Neural-network predictions for known or invented materials (not simulated directly):

When Ca₃MgAl₃SnRh₂ in C2/m is calculated with ML-r²SCAN, the interband imaginary permittivity ε″ at 0.5 eV is 61.

When Ba₃LaMn₂C₂O₆ in P4 is calculated with ML-r²SCAN+U, the formation enthalpy with spin-orbit coupling is -2.28 eV atom⁻¹.